Output of a DFT surrogate for materials that may not exist.

* In2S5 (Cc): ML-r²SCAN+rVV10 ΔH_f -0.45 eV atom⁻¹
* Ir7Si4(0001) surface (R-3m): ML-r²SCAN γ_surf 1.89 J/m^2
* Y2PdZn (Amm2): ML-r²SCAN free-carrier plasma frequency 3.58 eV
* monolayer SnO on Mg(10-10): ML-r²SCAN+rVV10 unrelaxed W_sep 0.37 J/m^2
* a-HfO2 with a CTa overlayer: ML-r²SCAN (remark: a learned potential made the glass) rigid work of separation 2.17 J/m^2
* C14H12ClNO3 (P-1): ML-r²SCAN+rVV10 bulk modulus K 13.6 GPa
* Al15BC8S8(100) surface (C2), from the bulk band edges: ML-HSE06 IP 6.13 eV
* RbBa2NaI3Cl3 (Im-3): ML-HSE06 high-frequency relative permittivity 2.90
* Sr2Ti2TcNiO9 (I4/mmm): ML-r²SCAN+U predicted energy band gap 1.12 eV
* Y2Sb4IrPd2Rh3 (P-6m2): ML-r²SCAN+rVV10 shear modulus of elasticity 38.0 GPa
* barium stannate(10-14) surface (R-3m), from the bulk band edges: ML-HSE06 IP 7.00 eV
* a-SiO2 with an AlSc overlayer: ML-r²SCAN (remark: a learned potential made the glass; this method failed a lab check) EWF 3.51 eV